Properties predicted by machine learning for known or invented materials (not simulated directly)

Calculations on yttrium cobalt chromium oxide (Y₂CoCrO₆) (P2₁/c, #14) with ML-r2SCAN+U yield a P-wave velocity VP of 7.61 km/s.